Estimates for ideal, clean interfaces

| Formula | Functional | Remark | Ideal work of separation [J/m^2] |
|---|---|---|---|
| rock-salt HoS (100) on an orthorhombic La3TaO7 (100) substrate | ML-estimated r²SCAN+rVV10 | this method failed a lab check: work of separation | 1 |
| orthorhombic InPO4 (011) on a hexagonal GaN (11-20) substrate | ML-estimated r²SCAN+rVV10 | - | 1.1 |
| trigonal Ni2In3 (0001) on a cubic Ni3Ge (111) substrate | ML-estimated r²SCAN+rVV10 | - | 2.4 |
| Fd-3m Si(111) on P-6c2 BaTiSi3O9(0001) | ML-estimated r²SCAN+rVV10 | - | 2.4 |
| cubic Ta3Al2C (110) on a cubic SrHg (110) substrate | ML-estimated r²SCAN+rVV10 | - | 2.1 |
| hexagonal Co (0001) on a rhombohedral Ni3C (10-14) substrate | ML-estimated r²SCAN+rVV10 | - | 4.3 |
| trigonal Te (10-10) on a cubic CsBr (110) substrate | ML-estimated r²SCAN+rVV10 | - | 0.3 |
| pyrochlore Bi2Ir2O7 (111) on a hexagonal Tc (0001) substrate | ML-estimated r²SCAN+rVV10 | - | 3.4 |
| cubic Si (111) on a trigonal Er2O2Se (01-11) substrate | ML-estimated r²SCAN+rVV10 | - | 1.5 |
| P6/mmm VB2(10-12) on R-3m CuRhO2(10-11) | ML-estimated r²SCAN+rVV10 | this method failed a lab check: work of separation | 3.9 |
| I-42m V3S(100) on I4/mmm TaNi2(001) | ML-estimated r²SCAN+rVV10 | - | 4.2 |
| 1:2 ordered perovskite Ba3MgNb2O9 (01-11) on a hexagonal Al5C3N (0001) substrate | ML-estimated r²SCAN+rVV10 | - | 1.6 |
| InSe (0001) (P63/mmc) on a tetragonal KN3 (100) substrate | ML-estimated r²SCAN+rVV10 | - | 0.2 |
| orthorhombic Ir2Si (001) on a hexagonal Pt2B (0001) substrate | ML-estimated r²SCAN+rVV10 | - | 3.6 |
| rock-salt NaH (100) on a tetragonal Ba2HfS4 (001) substrate | ML-estimated r²SCAN+rVV10 | - | 0.3 |
| Pnma NiSi(011) on Fm-3m Pd(111) | ML-estimated r²SCAN+rVV10 | - | 4.2 |
| fcc Au (111) on a monoclinic Bi2Se3O10 (110) substrate | ML-estimated r²SCAN+rVV10 | this method failed a lab check: work of separation | 0.4 |
| L12 VRh3 (100) on a rhombohedral LaCuO2 (01-12) substrate | ML-estimated r²SCAN+rVV10 | this method failed a lab check: work of separation | 2.3 |
| Hf (0001) on a CeO2 (110) substrate | ML-estimated r²SCAN+rVV10 | this method failed a lab check: a work of adhesion's change between two substrates | 3.3 |
| cubic Yb (110) on a tetragonal Ba2SnO4 (001) substrate | ML-estimated r²SCAN+rVV10 | this method failed a lab check: work of separation | 0.7 |
| orthorhombic CsPbBr3 (010) on a cubic PtP2 (110) substrate | ML-estimated r²SCAN+rVV10 | - | 0.6 |
| Fm-3m SrS(100) on Ibam Ba2ZnAs2(010) | ML-estimated r²SCAN+rVV10 | - | 0.4 |
| hexagonal LaCu2 (10-10) on a tetragonal MoO2 (100) substrate | ML-estimated r²SCAN+rVV10 | - | 2.4 |
| Sr (111) on a MoO3 (100) substrate | ML-estimated r²SCAN+rVV10 | this method failed a lab check: a work of adhesion's change between two substrates | 4.3 |
| hexagonal FeSn (10-10) on a tetragonal AuI (001) substrate | ML-estimated r²SCAN+rVV10 | this method failed a lab check: work of separation | 0.5 |
| orthorhombic Ba3P4 (010) on an ilmenite-type CaSnO3 (10-14) substrate | ML-estimated r²SCAN+rVV10 | - | 0.8 |
| Fm-3m Co2MnGe(110) on P-62m TaN(10-10) | ML-estimated r²SCAN+rVV10 | - | 3.8 |
| cubic TiRu (110) on a rhombohedral CdCN2 (11-20) substrate | ML-estimated r²SCAN+rVV10 | this method failed a lab check: work of separation | 2.1 |
| cubic ZrMo2 (100) on a fcc Au (100) substrate | ML-estimated r²SCAN+rVV10 | - | 4.1 |
| anti-ThCr2Si2-type Gd2BiO2 (001) on a hexagonal CrSb (10-10) substrate | ML-estimated r²SCAN+rVV10 | - | 1.8 |
| monoclinic Ag2SiS3 (001) on a tetragonal Sr4As2O (001) substrate | ML-estimated r²SCAN+rVV10 | - | 0.9 |
| Be (0001) on a La2SiO5 (100) substrate | ML-estimated r²SCAN+rVV10 | this method failed a lab check: a work of adhesion's change between two substrates | 1.1 |